At the ML-r2SCANh level, Ba₅Ta₂O₁₀ in Cmc2₁ shows an ion-clamped dielectric constant of 3.70.
According to ML-r2SCAN, TlGaCl₂O₆ in R3m has an ion-clamped dielectric constant of 3.21.
At the ML-r2SCANh level, TiMnO₃ in R3̄ shows an ion-clamped dielectric constant of 5.35.
According to ML-r2SCAN, LaAgAlTaO6 in F-43m has an ion-clamped dielectric constant (r²SCAN) of 4.90.
At the ML-HSE06 level, Th2N2Se in I4/mmm shows an ion-clamped dielectric constant of 7.48.
According to ML-r2SCAN and HSE06, Y(TeO₄)Cl in P2₁/c has an ion-clamped dielectric constant of 3.40.
At the ML-r2SCAN level, LaBe₂B₂O₆Cl in Pmn2₁ shows an ion-clamped dielectric constant (r²SCAN) of 3.29.
At the ML-r2SCAN+rVV10 and HSE06 level, Na₃LaCl₆ in P2₁ shows an ion-clamped dielectric constant of 2.64.
At the ML-r2SCAN+U and HSE06 level, Li2CaBr4 in R-3m shows an ion-clamped dielectric constant of 2.88.
According to ML-r2SCAN, LiAl₂PSe₂ in I4̄m2 has an ion-clamped dielectric constant (r²SCAN) of 5.37.
At the ML-r2SCAN level, MgTiP₂O₈ in Cmm2 shows an ion-clamped dielectric constant (r²SCAN) of 3.45.
At the ML-HSE06 level, Ba2Ru3Se8 in C2/m shows an ion-clamped dielectric constant of 10.2.
At the ML-r2SCAN and r2SCAN+rVV10 level, MgTeI2 in P-1 shows an ion-clamped dielectric constant of 5.54.
At the ML-HSE06 level, La3InS6 in Cmc21 shows an ion-clamped dielectric constant of 5.53.
According to ML-HSE06, ZnScYO₄ in Imma has an ion-clamped dielectric constant of 3.75.
According to ML-HSE06, Ni₁₅PdSi₈O₃₂ in P4/mcc has an ion-clamped dielectric constant of 3.85.
At the ML-HSE06, on the structure from r2SCAN level, ordered CaZr₀.₅Ti₀.₅Rh₂O₆ in R3̄ shows a high-frequency dielectric constant (HSE06) of 5.12.
According to ML-r2SCAN, NaGeN in P6₃mc has an ion-clamped dielectric constant of 6.35.
At the ML-r2SCAN level, Sn₃Te₂Se₄ in P1̄ shows an ion-clamped dielectric constant of 12.1.
At the ML-PBEsol+U level, RbLiRuF₆ in P312 shows an ion-clamped dielectric constant of 2.29.
According to ML-r2SCAN and HSE06, Lu₂ZrO₅ in P2₁/c has an ion-clamped dielectric constant of 4.03.
According to ML-r2SCAN, scheelite-type ErVO₄ has an ion-clamped dielectric constant (r²SCAN) of 4.73.
According to ML-r2SCAN, BaBOF₃ in P2₁/c has an ion-clamped dielectric constant of 2.44.
According to ML-r2SCAN and r2SCAN+rVV10, Mg₃FeSi₆As₈ in P31m has an ion-clamped dielectric constant of 11.8.
According to ML-r2SCAN0, Y₂Mg₂Ge₃Te₂O₁₅ in P4₃32 has an ion-clamped dielectric constant of 3.50.
At the ML-r2SCANh level, Ba₂Ra₂MoW₂O₁₃ in I4₁/a shows an ion-clamped dielectric constant of 3.19.
According to ML-r2SCAN, BO₃ in P2/c has an ion-clamped dielectric constant (r²SCAN) of 2.58.
According to ML-r2SCAN and HSE06, LiY₂OsO₆ in P2₁/c has an ion-clamped dielectric constant of 4.52.
At the ML-r2SCAN and r2SCAN+rVV10 level, SnSbBS₄ in P2₁ shows an ion-clamped dielectric constant of 7.32.
At the ML-HSE06 level, LiCaPO4 in P63 shows an ion-clamped dielectric constant of 2.59.
According to ML-HSE06, on the structure from r2SCAN, C₁₀H₁₃N₃O in P1̄ has a high-frequency dielectric constant (HSE06) of 2.79.
At the ML-r2SCAN level, Be4ZnO5 in I4 shows an ion-clamped dielectric constant of 3.26.